Provenance: each value below was estimated by a machine-learned model emulating the named method, and none was calculated or measured. Some random noise has been added.

Surrogate HSE06 | the first-neighbour pair formed by interstitial Ni and Bi occupying one Ge site in germanium | neutral-pair binding energy | 0.4 eV
Based on surrogate HSE06, the binding energy (energy released when two neutral defects form a neutral pair) for O occupying one Si site directly beside Mn occupying one Si site in SiGe, ordered as zinc blende (the real alloy is random) is estimated at 1.59 eV.
Surrogate HSE06 predicts the neutral-pair binding energy (positive when the pair is more stable than its separate neutral parts) for the first-neighbour pair formed by a single Li interstitial and a single Re atom replacing Ge in germanium to be 1.4 eV.
The surrogate HSE06 data give the complex binding energy (sum of the two neutral formation energies minus that of the neutral pair) for a complex of Li at an interstitial site and Ag at an interstitial site at nearest-neighbour separation in SiGe (F-43m) as 0.7 eV.
The short answer is that the surrogate HSE06 neutral-interstitial binding energy for the Na interstitial bound to a complex of one vacancy and one S on adjoining lattice sites in germanium is 1.9 eV.
Entry for the vacancy-dopant cluster SnAs2V in Si: surrogate HSE06 total complex binding energy (summed formation energies of the neutral constituents minus that of the neutral cluster) = 4.3 eV.
In the surrogate HSE06 description of an extra O atom between lattice sites bound to the vacancy-dopant cluster TeV in Si (remark: all defects neutral), the incremental interstitial binding energy is 2.2 eV.
At the surrogate HSE06 level, the neutral complex binding energy for the Sc interstitial and an extra W atom between lattice sites on neighbouring sites in SiGe, ordered as zinc blende (the real alloy is random) is 1.1 eV.
If you need the total neutral-cluster binding energy for a vacancy whose nearest neighbours include one S and three Te in germanium, surrogate HSE06 gives 8.3 eV.
We report the surrogate HSE06 defect-pair binding energy (all species neutral, positive for attraction) for Li on a host lattice site with the Se_Si substitutional defect as its nearest neighbour in silicon as 3.0 eV.
With exchange and correlation described by surrogate HSE06, the binding energy for the 1NN complex of Zr at an interstitial site with Co substituting for Ge in SiGe (F-43m) (remark: all defects neutral) is about 2.69 eV.
